- ordered Hg0.2Cd0.8S (space group I-4), missing S atom, optimal growth conditions for forming the defect: ML-r2SCAN+rVV10 with HSE06 band edges (remark: further charges may be stable) formation energy (charge -1, Fermi level at VBM) 3.8 eV
- Cs2SnAsH (space group P21/m): ML-r2SCAN+rVV10 shifted to the HSE06 gap ideal solar cell efficiency for a 0.5 μm thick absorber with direct absorption only 26 %
- Bi4Ge3O12(110)/YOF(0001) heterostructure: ML-r2SCAN+rVV10 with HSE06 band edges conduction-band offset (Bi4Ge3O12 minus YOF) -2.0 eV
- amorphous Si0.46Al0.34Y0.2O1.73: ML-r2SCAN+rVV10 (remark: a learned potential made the glass) avg. bond length 1.88 angstrom